ML-r²SCAN gives the (131) surface of Lu2Ga4O9 (C2/m) a VBM depth below vacuum of 6.4 eV.

ML-r²SCAN+U gives a (102) slab of Ni3O18Sc2Te6 (I-4, #82) a VBM depth below vacuum of 5.9 eV.